Machine-learning estimates, not calculations

| compound | theory | remark | work of separation [J/m²] |
|---|---|---|---|
| tetragonal Y2BiO2 (001)/CaCu5-type ThIr5 (10-10) | ML-estimated r2SCAN+rVV10 | - | 3.67 |
| cubic ScPd3 (100)/tetragonal TaO2 (100) | ML-estimated r2SCAN+rVV10 | - | 2.01 |
| Os (0001)/rhombohedral MoB2-type MoB2 (10−14) | ML-estimated r2SCAN+rVV10 | this method has passed no lab check, and failed one on pairs that react | 4.42 |
| cubic Ir (111)/monoclinic Ta2O5 (100) | ML-estimated r2SCAN+rVV10 | this method failed a lab check: work of separation | 1.6 |
| CuPd (110)/Al-terminated 211 MAX-type Ti2AlN (0001) | ML-estimated r2SCAN+rVV10 | this method has passed no lab check, and failed one on pairs that react | 4.01 |
| cubic YZn (111)/SiO2 (101) (P4_12_12) | ML-estimated r2SCAN+rVV10 | this method failed a lab check: work of separation | 3.03 |
| tetragonal W2B (101)/cubic NiAl (111) | ML-estimated r2SCAN+rVV10 | - | 5.03 |
| hexagonal Zr5Al3C (0001)/hexagonal Mg (10-10) | ML-estimated r2SCAN+rVV10 | - | 2.22 |
| Bi (0001)/cuprite-type Cu2O (111) | ML-estimated r2SCAN+rVV10 | this method failed a lab check: a work of adhesion's change between two substrates | 0.84 |
| Pmmn CuTe(001) on P21/c BaO2H2(001) | ML-estimated r2SCAN+rVV10 | this method failed a lab check: work of separation | 0.3 |
| Pm-3n Mo3Ge(100) on Fm-3m LaTe(100) | ML-estimated r2SCAN+rVV10 | - | 1.9 |
| NaCl-type LaBi (100)/cubic LaSb (100) | ML-estimated r2SCAN+rVV10 | - | 1.25 |
| hexagonal Mg (0001)/tetragonal CoSn2 (100) | ML-estimated r2SCAN+rVV10 | - | 1.51 |
| tetragonal Mo5Si3 (100)/rhombohedral Al2O3 (01-12) | ML-estimated r2SCAN+rVV10 | this method failed a lab check: work of separation | 1.86 |
| P213 CoSi(110) on I41/amd HfSiO4(100) | ML-estimated r2SCAN+rVV10 | this method failed a lab check: work of separation | 0.95 |
| Fm-3m Pd(110) on Pnma Ru4Si3(001) | ML-estimated r2SCAN+rVV10 | - | 4 |